# Surrogate-model predictions for possibly hypothetical materials

ML-HSE06 gives AgIn(CO3)2 in C2/c a refractive index (RI) of 1.7.
ML-HSE06 predicts that orthorhombic rubidium iridium oxide RbIrO2 in No. 63 has a refractive index (RI) of 2.0.
ML-HSE06 predicts that tetragonal calcium hafnium oxide CaHf3O8 in No. 139 has a refractive index (RI) of 2.1.
ML-HSE06 predicts that orthorhombic calcium gallium oxide CaGa2O4 in No. 62 has a refractive index (RI) of 1.9.
ML-r2SCAN, of the electrons alone, at long wavelengths predicts that cubic Zn2TiRa2Te3O12 in No. 206 has a refractive index (RI) of 2.1.
ML-r2SCANh, of the electrons alone, at long wavelengths predicts that orthorhombic zirconium hafnium oxide ZrHfO4 in No. 65 has a refractive index (RI) of 2.1.
ML-r2SCAN gives monoclinic KHSeO4 in No. 14 a refractive index (RI) of 1.53.
ML-r2SCAN gives monoclinic BiAsO4 in No. 11 a refractive index (RI) of 2.0.
ML-HSE06, on the structure from r2SCAN+U, of the electrons alone, at long wavelengths gives monoclinic MgCu2SiO5 in No. 12 a refractive index (RI) of 1.8.
ML-PBEsol+U, of the electrons alone, at long wavelengths predicts that Cs2CoZrTa2O6F6 in C2/m has a refractive index (RI) of 1.8.
ML-HSE06 predicts that Sr(OH)Br in Pnma has a refractive index (RI) of 1.7.
ML-r2SCAN and PBEsol+U gives triclinic SnGa2Cd5Cs2Se10 in No. 1 a refractive index (RI) of 2.5.
ML-r2SCANh, of the electrons alone, at long wavelengths gives Sr2BiScO6 in R-3 a refractive index (RI) of 2.0.
ML-HSE06 gives rhombohedral NbIn3Se3S in No. 160 a refractive index (RI) of 2.8.
ML-HSE06 predicts that triclinic CeLuO4Cl in No. 2 has a refractive index (RI) of 2.1.
ML-HSE06 gives Sc2TiSnO6 in P-31c a refractive index (RI) of 2.2.